Rough figures, taken from calculations and perturbed at random

{"formula": "HfO2", "sg": "Pca21", "case": "La on Hf's site next to Ta on Hf's site", "xc": "approximate DFT-HSE06", "remark": "the host may rearrange around La_Hf–Ta_Hf(+2)", "ε(2+/+) − E_v [eV]": 0.64}
{"formula": "wurtzite GaN", "sg": "P63mc", "case": "Ca on Ga's site next to Li on Ga's site", "xc": "approximate DFT-HSE06", "remark": "the host may rearrange around Ca_Ga–Li_Ga(0)", "ε(0/2−) − E_v [eV]": 1.68}
{"formula": "monoclinic ZrO2", "sg": "P21/c", "case": "Si on Zr's site next to Si on Zr's site", "xc": "approximate DFT-HSE06", "remark": "some electrons of Si_Zr–Si_Zr(-2) may be the host's own", "ε(0/2−) − E_v [eV]": 3.96}